Task: estimate the ML-r2SCAN result for AgAu$_4$GaNi$_2$Y$_2$ (space group P4/mmm, No. 123).
Answer: formation enthalpy -0.50 eV atom⁻¹

Q: What does an ML model of a dielectric-dependent hybrid+SOC give for the LaInO$_3$/PbTiO$_3$ heterojunction, strained to PbZr$_{0.75}$Ti$_{0.25}$O$_3$ (001) (remark: this method failed a lab check)?
A: The VBO (LaInO$_3$ relative to PbTiO$_3$) is -0.92 eV.

Task: estimate the ML-r2SCAN result for the (100) face of AlHfMg$_{14}$ (space group Amm2, No. 38).
Answer: work function 3.68 eV

Q: What does ML-r²SCAN+rVV10 give for C$_7$H$_{11}$MoI$_2$N$_2$ (space group C2/m, No. 12)?
A: The average electron effective mass is 7.7 m_e.

Q: What does ML-r²SCAN+rVV10 give for the (120) face of CuMgSe$_2$ (space group Pmn2$_1$, No. 31)?
A: The work function is 5.66 eV.

Q: What does ML-r2SCAN give for the (211) surface of Nb2PdIn (space group Fm-3m)?
A: The work function is 4.11 eV.

Q: What does an ML model of the study of a defect (r²SCAN, against HSE06's band edges) give for a H$_{\mathrm{i}}$ center in Ga$_4$O$_9$Sr$_3$ (space group P-1, No. 2) (remark: further charges may be stable)?
A: The ΔH$_f$ of the defect at E$_F$ = E$_{VBM}$ + E$_g$/2 in its most favorable growth limit is 0.14 eV.

Task: estimate the ML-r2SCAN result for As$_3$Ga$_3$In$_3$Mg$_4$Sb$_3$Te$_4$ (space group C2/m, No. 12) (remark: without LO-TO splitting).
Answer: top zone-centre optical mode 306 cm^-1

Task: estimate the ML-r²SCAN+rVV10 with HSE06 band edges result for the SrO-terminated SrTiO$_3$(001)/Pd(111) interface.
Answer: n-SBH 1.75 eV

Q: What does ML-r²SCAN+D3 give for a-Ge$_9$As$_{60}$Se$_{27}$S$_4$ (at.%) (remark: a learned potential made the glass)?
A: The predicted bandgap without tail states is 1.45 eV.

Q: What does ML-r²SCAN+rVV10 give for HgMn$_3$S$_4$ (space group P-43m, No. 215) (remark: without LO-TO splitting)?
A: The top zone-centre optical mode is 311 cm^-1.

Task: estimate the ML-r²SCAN+rVV10 result for a-HfO$_2$–TiO$_2$–ZrO$_2$–Al$_2$O$_3$ (55.3 mol% HfO$_2$, 20.2 mol% TiO$_2$, 18.1 mol% ZrO$_2$, 6.4 mol% Al$_2$O$_3$) (remark: a learned potential made the glass).
Answer: density 7.22 g cm⁻³